These calculated values have been blurred a little, so none is exact.

Applied to interstitial cobalt diffusion in rhombohedral lanthanum aluminium oxide (q=+1) (remark: At the highest saddle the closed shell isn't the lowest electronic state; If the spin changes on the way, to 2 unpaired electrons, the barrier in r2SCAN could be as low as 1.99 eV; If the spin changes on the way, to 2 unpaired electrons, the barrier in HSE06 could be as low as 1.74 eV), approximate HSE06 gives the migration barrier E$_m$ in the [1 2 $\bar{1}$] direction as about 2.96 eV.
Approximate HSE06 predicts the pair binding energy for neutral pair from neutral constituents (energy released on pairing) for As on Si's site next to F on O's site in alpha-quartz SiO2 (P3221) (remark: the host may rearrange around F_O(0)) to be about 5.23 eV.
Checked the approximate HSE06 + SOC CBO (Ge relative to Al$_{0.6875}$Ga$_{0.3125}$As) for the Al$_{0.6875}$Ga$_{0.3125}$As/Ge heterojunction, strained to Ge (110) (remark: this method failed a lab check: barrier for electrons) and got -0.24 eV.
According to approximate HSE06, the trap level E$_t$ − E$_v$ (3−/4−) for the calcium-germanium pair (Ca$_{\mathrm{Y}}$–Ge$_{\mathrm{Y}}$) in C-type yttrium sesquioxide (remark: some electrons of Ca_Y–Ge_Y(-3) may be the host's own; some electrons of Ca_Y–Ge_Y(-4) may be the host's own) equals about 5.48 eV.
For Ga substituting for Si in plane 2 (site 1, 4 Si neighbors) at the a-Ti$_{0.50}$Si$_{0.50}$/Si interface, sample 23, the dopant segregation energy referenced to the bulk expected from approximate r²SCAN (VASP, relaxed, force limit: 0.01) is about -0.47 eV.
The entry for the Si$_{0.65625}$Ge$_{0.34375}$/Si$_{0.96875}$Ge$_{0.03125}$ heterojunction, strained to Si (001) records the approximate HSE06 + SOC VBO (Si$_{0.65625}$Ge$_{0.34375}$ relative to Si$_{0.96875}$Ge$_{0.03125}$) as 0.46 eV.
Method: approximate r2SCAN; property: metastable trap level E$_t$ − E$_v$ (1+/0); structure: the tungsten-vacancy pair (W$_{\mathrm{In}}$–V$_{\mathrm{In}}$) in c-diindium trioxide; value: about 0.78 eV.
The approximate HSE06 result for the impurity segregation energy (interface minus bulk InP) of Sc replacing Al or In at the interface of In$_{0.5}$Al$_{0.5}$As grown on InP(001) (incorporated dose: 1.43x10^14 at/cm2) is 0.00 eV.
The value we adopt for the approximate HSE06 highest transition-state energy among solute hops of diffusion of aluminum-site germanium via aluminum vacancies in aluminium arsenide (q=-2) is 2.14 eV.
We consider the magnesium-vacancy pair (Mg$_{\mathrm{Ga}}$–V$_{\mathrm{N}}$) in gallium mononitride, for which the approximate r2SCAN minimum energy found with respect to the nearest pair for charge +2 and defect–defect distance 3.73 Å is about 0.18 eV.
We consider a bilayer with SiH on top of antimonene (remark: this method failed a lab check: barrier for holes), for which the approximate r²SCAN+rVV10 with HSE06 band edges VBO (antimonene relative to SiH) is about 0.7 eV.
Within approximate r2SCAN, the upper bound on the 3D migration barrier for interstitial tungsten diffusion in β-gallium sesquioxide (q=+6) (remark: r2SCAN's barrier changed by +0.30 eV from the smaller supercell to the larger, so it may not be converged in the cell's size; The r2SCAN search in 90 sites also met a path whose top is at only about 1.7 eV) comes to about 4.7 eV.
As for a bilayer with SbI$_3$ on top of ZrS$_2$ (remark: this method failed a lab check: barrier for holes), the VBO (ZrS$_2$ relative to SbI$_3$) with approximate r²SCAN+rVV10 with HSE06 band edges comes out at about -0.67 eV.
